crystal	theory	remark	VBO (β-Al1.25Ga0.75O3 relative to β-Ga2O3) [eV]
β-Al1.25Ga0.75O3/β-Ga2O3 on β-Al0.75In0.25GaO3(010)	an ML model of a dielectric-dependent hybrid + spin-orbit coupling	this method failed a lab check	-0.07